Machine-learning estimates, not calculations

## 4H-SiC, interstitial O directly beside an interstitial Na atom
ML-predicted HSE06 results
complex binding energy, Na_i(+1) + O_i(0) → Na_i–O_i(+1): 0.73 eV

## monoclinic HfO2, magnesium at a hafnium site next to a manganese interstitial
ML-HSE06 results
remark: shallow levels aren't counted
energy of the -2/-3 transition above the valence band top: 5.05 eV

## zinc-blende GaAs (F-43m), nearest-neighbour configuration of a single B atom replacing Ga and substitutional W on the Ga site
estimated HSE06 results
binding energy (positive if they attract) (B_Ga(0) + W_Ga(+3) → B_Ga–W_Ga(+3)): -0.09 eV

## m-ZrO2, magnesium in place of one zirconium atom paired with an extra, interstitial beryllium atom
surrogate HSE06 results
binding energy of the 0 complex: 1.67 eV

## silicon, complex of an extra, interstitial Cl atom and a F interstitial
surrogate HSE06 results
binding energy (positive if they attract) (Cl_i(+1) + F_i(-1) → Cl_i–F_i(0)): 1.34 eV

## wurtzite AlN, 1NN complex of interstitial Fe with Zn substituting for Al
estimated HSE06 results
pair binding energy (Zn_Al(-1) + Fe_i(0) → Zn_Al–Fe_i(-1)): 0.28 eV

## Hf0.5Zr0.5O2 in hafnia's polar orthorhombic form, with Hf and Zr in alternate (001) planes, first-neighbour pair formed by Cd substituting for Hf and In substituting for Hf
estimated HSE06 results
binding energy at E_F = mid-gap: -0.23 eV

## α-quartz SiO2, complex of As replacing an O atom and a Hf atom occupying a Si site
ML-estimated HSE06 results
remark: shallow levels aren't counted
ε(+2/+1) above the valence band maximum: 1.59 eV